crystal, space group, method, hole mass [m_e]
MgO6V2, "Cmce, No. 64", ML-r2SCAN+rVV10, 2.9
MgZnS2, C2/m, ML-r²SCAN, 1.0
As2GeHgO8, "C2/m, No. 12", ML-r²SCAN, 2.1
As2K2MoO9, "P21/c, No. 14", ML-r²SCAN, 17
CuH12C16Br6N4O12, "C2/c, No. 15", ML-r2SCAN+rVV10, 16
C12H11N3OS, "P-1, No. 2", ML-r2SCAN+rVV10, 9
O4SeSi, "C2/m, No. 12", ML-r2SCAN+rVV10, 2.6
Hf2O24Te9Zr, "P42/mcm, No. 132", ML-r²SCAN, 4
Rb3Li6At2Br4Cl3, Cmcm, ML-r2SCAN+rVV10, 1.6
AmTaO4, C2/c, ML-r²SCAN, 11
C8H8N2O4S2, P21/c, ML-r2SCAN+rVV10, 6
Br4Cs2Se, "I4/mmm, No. 139", ML-r2SCAN+rVV10, 12